amorphous Y46Si40La14 oxynitride with 34% N / ML-r²SCAN (remark: a learned potential made the glass) / formation energy per atom (ΔEf) -2.77 eV per atom
La2Zr6C3N7 (I4/mmm, No. 139), (101)-oriented surface / ML-r²SCAN / work function 3.01 eV
Sc4IrBi2 (I4/mcm, No. 140), (213)-oriented surface / ML-r²SCAN / work function 3.77 eV
interface of GaSb with Hg0.3125Cd0.1875Mg0.5S0.3125Se0.6875 (substrate: In0.9375Ga0.0625As(110)) / ML-HSE06 with spin–orbit coupling (remark: this method failed a lab check) / valence-band edge of the first layer above that of the second layer 1.74 eV